Machine-learning estimates, not calculations

* Ti-terminated Mn5Si3-structured Ti5Si3 (10−11)–Ni (111) interface: ML-predicted r²SCAN+rVV10 (remark: this method has passed no lab check, and failed one on pairs that react) separation work 4.28 J/m2
* zabuyelite-structured Li2CO3 (001)–Zn (0001) interface: ML-predicted r²SCAN+rVV10 (remark: this method failed a lab check: a work of adhesion's change between two substrates) separation work 0.28 J/m2
* MoP2 (010) grown on SrSi6N8 (110): ML-predicted r²SCAN+rVV10 (remark: this method failed a lab check: work of separation) ideal work of separation (W_sep) 1.7 J/m2
* CoB (210) grown on ScAl3 (110): ML-predicted r²SCAN+rVV10 ideal work of separation (W_sep) 3.17 J/m2
* Pm-3m MgPd(100) on P4/mmm TaRu(111): ML-predicted r²SCAN+rVV10 ideal work of separation (W_sep) 3.92 J/m2
* Cr3Si (111) grown on Ti2N (210): ML-predicted r²SCAN+rVV10 ideal work of separation (W_sep) 4.81 J/m2
* PtGe2 (101) grown on Ca3GeO (121): ML-predicted r²SCAN+rVV10 (remark: this method failed a lab check: work of separation) ideal work of separation (W_sep) 1.55 J/m2
* MoGe2 (101) grown on HfB2 (11-20): ML-predicted r²SCAN+rVV10 ideal work of separation (W_sep) 4.07 J/m2
* Ru (10-11) grown on TaGe2 (10-11): ML-predicted r²SCAN+rVV10 ideal work of separation (W_sep) 4.43 J/m2
* Ti5Al2C3 (0001) grown on TlInSe2 (100): ML-predicted r²SCAN+rVV10 (remark: this method failed a lab check: work of separation) ideal work of separation (W_sep) 2.32 J/m2
* rutile-structured RuO2 (101)–Pt (111) interface: ML-predicted r²SCAN+rVV10 (remark: this method has passed no lab check, and failed one on pairs that react) separation work 1.89 J/m2
* Nb2AlC (0001) grown on IrO2 (110): ML-predicted r²SCAN+rVV10 ideal work of separation (W_sep) 5.07 J/m2